Rough figures, taken from calculations and perturbed at random.

Modelling Pnma NiSi(111) on C2/c Li3TaO4(001) (remark: this method failed a lab check: work of separation) with approximate r2SCAN+rVV10, one finds that the work of separation W_sep is about 1.61 J/m².
With approximate HSE06, the complex binding energy for neutral pair from neutral constituents (energy released on pairing) for a complex of a Cl atom occupying an O lattice site and a Cl atom occupying an O lattice site (Cl_O–Cl_O) in wurtzite ZnO is about -0.5 eV.
Approximate r²SCAN predicts the three-dimensional migration energy for interstitial Br (Brᵢ) diffusion in diamond-cubic Si (#227, 1+ charge state) (remark: The program warned of excitonic_instability at the lowest form or on the highest hop, so an electronic state may not be the lowest; At the highest saddle the closed shell isn't the lowest electronic state; If the spin changes on the way, to 2 unpaired electrons, the barrier in r2SCAN in the smaller cell could be as low as 1.60 eV) to be 1.98 eV.
According to approximate HSE06, the CBO (In₀.₅Al₀.₅P relative to In₀.₅Ga₀.₅P) for the interface between In₀.₅Al₀.₅P and the In₀.₅Ga₀.₅P(001) substrate equals 0.2 eV.
If approximate r²SCAN is used for S_Ge at the GaAs/Ge(001) heterointerface (incorporated dose: 0.78x10^14 at/cm2), the resulting segregation energy relative to bulk germanium is -0.73 eV.
Q: What is the approximate r²SCAN complex binding energy for (Ga_Si–Sn_Si) (q = +1) formed from Ga_Si (q = +1) + Sn_Si (q = 0) (energy released on pairing) for a complex of a Ga atom occupying a Si lattice site and a Sn atom occupying a Si lattice site (Ga_Si–Sn_Si) in α-quartz SiO₂ (remark: the host may rearrange around Ga_Si–Sn_Si(+1))? A: about 0.33 eV.
As for substitutional Bi on Ge or Si sites at the Ge/Si(001) interface (incorporated dose: 1.69x10^14 at/cm2), the segregation energy relative to bulk germanium with approximate HSE06 comes out at about -0.01 eV.
Result for the junction between MgS and InGaP (31.25% In), pseudomorphic on GaAs(110) (remark: this method failed a lab check: barrier for electrons), approximate HSE06 + spin-orbit coupling level, CBO (In₀.₃₁₂₅Ga₀.₆₈₇₅P relative to MgS): about -0.3 eV.
Approximate r2SCAN (Ansatz, on a learned potential's structure, mesh ang: 32) segregation energy normalised per defect for a (112̄3) grain boundary in Ru with interstitial C at site 2: about -1.1 eV.
The predicted change in electron Schottky barrier height for Sb_Si at the a-Zr₀.₅₀Si₀.₅₀/Si contact (plane 5, site 1, 4 Si neighbours, sample 2), using approximate r2SCAN (Ansatz, unrelaxed, spin orbit: False), is -0.88 eV.
Modelling CdS/MgS0.375Se0.3125Te0.3125 on InP(001) with approximate HSE06 + spin-orbit coupling, one finds that the CBO (MgS₀.₃₇₅Se₀.₃₁₂₅Te₀.₃₁₂₅ relative to CdS) is about 1.36 eV.
Going by approximate r²SCAN, the Gibbs energy of GB segregation for vanadium in Cu at 450 K should be -0.31 eV.
